Estimated by a model fitted to DFT

Mg on Ga's site next to Y on Ga's site in wurtzite GaN (P63mc) was studied in ML-predicted HSE06 hybrid DFT (remark: shallow levels aren't counted), where its acceptor ionization energy (0/-) equals 0.21 eV.
Si on C's site next to interstitial Cu in 4H-SiC (P63mc) was studied in ML-estimated HSE06 hybrid DFT (remark: shallow levels aren't counted), where its acceptor ionization energy (0/-) equals 2.69 eV.
The (Nb_Hf–Cr_i) defect complex in baddeleyite-type HfO2 was studied in ML-estimated HSE06 hybrid DFT (remark: shallow levels aren't counted), where its (2+/+) level relative to the valence band maximum equals 3.21 eV.
A Hf-for-Si substitution neighboring a vanadium interstitial defect in α-quartz SiO2 was studied in ML-estimated HSE06 hybrid DFT (remark: shallow levels aren't counted), where its acceptor ionization energy (0/-) equals 6.43 eV.
Within surrogate HSE06 hybrid DFT, the (Ga_O–Cu_i) defect complex in α-Al2O3 (remark: shallow levels aren't counted) is found to have a (-/3-) level relative to the valence band maximum of 7.8 eV.
Within surrogate HSE06 hybrid DFT, the (N_Al–S_N) defect complex in w-AlN (remark: shallow levels aren't counted) is found to have a (2-/3-) level relative to the valence band maximum of 4.89 eV.
Within ML-estimated HSE06 hybrid DFT, the (Se_O–Vac_Ti) defect complex in tetragonal SrTiO3 (I4/mcm) (remark: shallow levels aren't counted) is found to have a (2-/4-) level relative to the valence band maximum of 1.83 eV.
The (Ga_Zr–In_Zr) defect complex in m-ZrO2 was studied in estimated HSE06 hybrid DFT (remark: shallow levels aren't counted), where its (0/2-) level relative to the valence band maximum equals 1.38 eV.
Within ML-estimated HSE06 hybrid DFT, Mn on In's site next to Sr on Zn's site in InGaZnO4 (P2/m) (an ordered alloy) (remark: shallow levels aren't counted) is found to have a (+/0) level relative to the valence band maximum of 0.96 eV.
Al on In's site next to interstitial Mn in bixbyite In2O3 (Ia-3) was studied in surrogate HSE06 hybrid DFT (remark: shallow levels aren't counted), where its (2+/+) level relative to the valence band maximum equals 2.04 eV.
The (Li_B–C_i) defect complex in BN (F-43m) was studied in ML-predicted HSE06 hybrid DFT (remark: shallow levels aren't counted), where its (-/2-) level relative to the valence band maximum equals 4.08 eV.
The (O_C–Te_C) defect complex in diamond (C) was studied in ML-HSE06 hybrid DFT (remark: shallow levels aren't counted), where its (+/0) level relative to the valence band maximum equals 2.62 eV.
F on O's site next to interstitial Co in cubic Y2O3 (Ia-3) was studied in ML-estimated HSE06 hybrid DFT (remark: shallow levels aren't counted), where its (+/0) level relative to the valence band maximum equals 4.7 eV.
The (P_Ge–Cu_i) defect complex in Ge-I was studied in surrogate HSE06 hybrid DFT (remark: shallow levels aren't counted), where its (2+/0) level relative to the valence band maximum equals 0.53 eV.